Machine-learning estimates, not calculations

ML-predicted HSE06 predicts that a complex of Na on the Ga site and S substituting for N in wurtzite GaN has a binding energy evaluated at mid-gap of 1.26 eV.

ML-predicted HSE06 gives the As_Al-Ti_Al pair in θ-Al2O3 (remark: shallow levels aren't counted) a E_C − ε(-2/-3) of 0.05 eV.

ML-HSE06 gives a nearest-neighbor pair of interstitial nitrogen and substitutional lutetium on the hafnium sublattice in monoclinic HfO2 in P21/c (remark: shallow levels aren't counted) a 0/-1 ionization level above the VBM of 2.83 eV.

ML-estimated HSE06 gives the first-neighbour pair formed by the Cu-on-Ga substitution and one N atom in an interstitial position in zinc-blende GaAs a binding energy, neutral complex from neutral partners of 0.97 eV.

surrogate HSE06 predicts that a Cl_i interstitial next to an extra, interstitial Li atom in monoclinic Ga2O3 has an equilibrium binding energy at mid-gap of -0.08 eV.

ML-estimated HSE06 predicts that a nearest-neighbor pair of a Li atom occupying a Si site and C at a N site in β-Si3N4 has an energy lowering upon pairing, C_N(+1) + Li_Si(+1) + h⁺ → C_N–Li_Si(+3) of 3.83 eV.

ML-r2SCAN predicts that interstitial vanadium diffusion in 4H-silicon carbide (q=+2) has a migration barrier of 3.13 eV.

ML-HSE06 gives the nearest-neighbour pair of substitutional P on the Zr site and a single Ti atom replacing Hf in HfZrO4 in Pc (an ordered alloy) a charge-conserving binding energy for P_Zr(-3) + Ti_Hf(-1) → P_Zr–Ti_Hf(-4) of -0.02 eV.